Machine-learning estimates, not calculations

| compound | theory | remark | result |
|---|---|---|---|
| Fm-3m Cu(111) on Fd-3m YIr2(111) | estimated r²SCAN+rVV10 | - | work of separation per unit area 3.08 J m⁻² |
| P4/mmm MnPt(001) on Ccce AuSn4(010) | estimated r²SCAN+rVV10 | - | work of separation per unit area 2.43 J m⁻² |
| Fm-3m SnF3(100) on C2/c Li3TaO4(001) | estimated r²SCAN+rVV10 | - | work of separation per unit area 0.6 J m⁻² |
| CuZn (110) on N-ended δ-MoN-structured MoN (11−20) | estimated r²SCAN+rVV10 | this method has passed no lab check, and failed one on pairs that react | interface separation energy 1.26 J m⁻² |
| I4/mmm SrGa<sub>4</sub> (101) with a P4/mmm TiAl (110) overlayer | estimated r²SCAN+rVV10 | - | work of separation per unit area 2.32 J m⁻² |
| P-3m1 CaZn2As2(10-11) on R-3m LaCuO2(01-12) | estimated r²SCAN+rVV10 | - | work of separation per unit area 0.87 J m⁻² |
| Pmc2<sub>1</sub> AlGaN<sub>2</sub> (010) [wurtzite (10-10)] with a P-3m1 TiSe<sub>2</sub> (0001) overlayer | estimated r²SCAN+rVV10 | this method failed a lab check: work of separation | work of separation per unit area 0.5 J m⁻² |
| Cmcm VB(010) on P-3m1 SrZn2P2(0001) | estimated r²SCAN+rVV10 | this method failed a lab check: work of separation | work of separation per unit area 2.69 J m⁻² |
| F-43m CdTe (110) with a Pm-3m ErMg (110) overlayer | estimated r²SCAN+rVV10 | this method failed a lab check: work of separation | work of separation per unit area 1.62 J m⁻² |
| Im-3m Cs (100) with a Pnma TiB (210) overlayer | estimated r²SCAN+rVV10 | - | work of separation per unit area 0.85 J m⁻² |
| Im-3m Mo (110) with an I4/mmm Y<sub>2</sub>BiO<sub>2</sub> (103) overlayer | estimated r²SCAN+rVV10 | - | work of separation per unit area 2.28 J m⁻² |
| P6/mmm YCu<sub>5</sub> (0001) with a Fm-3m InTe (111) overlayer | estimated r²SCAN+rVV10 | - | work of separation per unit area 1.82 J m⁻² |
| P6<sub>3</sub>mc BeO (11-20) with an I4/mmm Ca<sub>4</sub>As<sub>2</sub>O (001) overlayer | estimated r²SCAN+rVV10 | - | work of separation per unit area 0.51 J m⁻² |
| I4/mmm NbPd<sub>3</sub> (001) with a P4<sub>2</sub>/mnm TaO<sub>2</sub> (110) overlayer | estimated r²SCAN+rVV10 | - | work of separation per unit area 2.46 J m⁻² |
| V (110) on Sr-ended orthorhombic perovskite-structured SrZrO<sub>3</sub> (010) | estimated r²SCAN+rVV10 | this method failed a lab check: a work of adhesion's change between two substrates | interface separation energy 1.47 J m⁻² |
| Pd (001) on Al-ended 211 MAX-structured Nb<sub>2</sub>AlC (0001) | estimated r²SCAN+rVV10 | this method has passed no lab check, and failed one on pairs that react | interface separation energy 5.24 J m⁻² |
| CuAu(101) on La2O3(0001) (A-type sesquioxide structure) | estimated r²SCAN+rVV10 | this method failed a lab check: a work of adhesion's change between two substrates | interface separation energy 0.82 J m⁻² |
| Pnma SrZrO<sub>3</sub> (001) with a P4mm BaTiO<sub>3</sub> (110) overlayer | estimated r²SCAN+rVV10 | - | work of separation per unit area 2.84 J m⁻² |
| F-43m ZnS (110) with a Pnnm Pd<sub>2</sub>B (010) overlayer | estimated r²SCAN+rVV10 | this method failed a lab check: work of separation | work of separation per unit area 1.07 J m⁻² |
| Fd-3m PrPt2(111) on R-3c Ga2O3(01-12) | estimated r²SCAN+rVV10 | this method failed a lab check: work of separation | work of separation per unit area 2.6 J m⁻² |
| P2<sub>1</sub>/m HfS<sub>3</sub> (001) with a P6<sub>3</sub>/mmc NiAs (10-10) overlayer | estimated r²SCAN+rVV10 | this method failed a lab check: work of separation | work of separation per unit area 0.3 J m⁻² |
| Pnnm PtO<sub>2</sub> (010) with a P4<sub>2</sub>/mnm MgF<sub>2</sub> (110) overlayer | estimated r²SCAN+rVV10 | - | work of separation per unit area 0.51 J m⁻² |
| Pnma Sr<sub>3</sub>SiO (010) with a Fm-3m NbC (100) overlayer | estimated r²SCAN+rVV10 | this method failed a lab check: work of separation | work of separation per unit area 1.15 J m⁻² |
| K(110) on MoSi2(001) (molybdenum disilicide structure) | estimated r²SCAN+rVV10 | this method has passed no lab check, and failed one on pairs that react | interface separation energy 1.05 J m⁻² |
| I4/mmm La<sub>2</sub>O<sub>2</sub>Te (102) with an Im-3m W (110) overlayer | estimated r²SCAN+rVV10 | this method failed a lab check: work of separation | work of separation per unit area 1.18 J m⁻² |
| Pnma MoO<sub>3</sub> (100) with a Pnma NdGaO<sub>3</sub> (001) overlayer | estimated r²SCAN+rVV10 | - | work of separation per unit area 0.83 J m⁻² |
| R-3m Cs<sub>2</sub>O (0001) with a Fd-3m YPt<sub>2</sub> (110) overlayer | estimated r²SCAN+rVV10 | this method failed a lab check: work of separation | work of separation per unit area 0.46 J m⁻² |
| Immm Na<sub>2</sub>PtO<sub>2</sub> (011) with a Pnma PtSi (100) overlayer | estimated r²SCAN+rVV10 | this method failed a lab check: work of separation | work of separation per unit area 1.23 J m⁻² |
| I4/mmm In(110) on Fd-3m Si(100) | estimated r²SCAN+rVV10 | this method failed a lab check: work of separation | work of separation per unit area 1.39 J m⁻² |
| Fm-3m LiBr (100) with a P6/mmm NbAu<sub>2</sub> (11-20) overlayer | estimated r²SCAN+rVV10 | this method failed a lab check: work of separation | work of separation per unit area 0.65 J m⁻² |
| Pbcn Mo<sub>2</sub>C (111) with a P-6m2 NbN (10-11) overlayer | estimated r²SCAN+rVV10 | - | work of separation per unit area 4.3 J m⁻² |
| Cu (111) on C40-structured VSi<sub>2</sub> (0001) | estimated r²SCAN+rVV10 | this method has passed no lab check, and failed one on pairs that react | interface separation energy 3.22 J m⁻² |